Surrogate-model predictions

Calculations on a complex of one Na atom in place of a host Hf atom and substitutional Lu on the Hf site at nearest-neighbour separation in m-HfO2 with estimated HSE06 (remark: shallow levels aren't counted) yield a (0/-1) level measured from the valence band maximum of 0.87 eV.
With surrogate HSE06, we obtain for the Cu_Zn-Ti_Zn pair in zinc-blende ZnSe (remark: shallow levels aren't counted) a (0/-1) level measured from the valence band maximum of 2 eV.
Calculations on a Mn_i interstitial beside Nb on the Al site in α-Al2O3 with surrogate HSE06 (remark: shallow levels aren't counted) yield a transition level above valence band (+6/+5) of 0.09 eV.
Calculations on Mo substituting for W adjacent to Sr occupying one W site in 2H-WSe2 with ML-HSE06 (remark: shallow levels aren't counted) yield a -1/-2 level relative to the VBM of 0.83 eV.